Estimated by a model fitted to DFT

{"formula": "TaN(10-10) [P-6m2]/tetragonal ZnF2(110) stack", "xc": "estimated r²SCAN+rVV10", "remark": "this method failed a lab check: work of separation", "work of separation (WoS) [J/m2]": 0.96}
{"formula": "orthorhombic In4Te3(010)/cubic AlSb(110) stack", "xc": "estimated r²SCAN+rVV10", "work of separation (WoS) [J/m2]": 0.55}
{"formula": "Pm-3m MgAu(110) on Fdd2 Sr3As4(010)", "xc": "estimated r²SCAN+rVV10", "remark": "this method failed a lab check: work of separation", "work of separation (WoS) [J/m2]": 0.89}
{"formula": "C15 PrMg2(111)/rhombohedral La2GeI2(0001) stack", "xc": "estimated r²SCAN+rVV10", "remark": "this method failed a lab check: work of separation", "work of separation (WoS) [J/m2]": 0.56}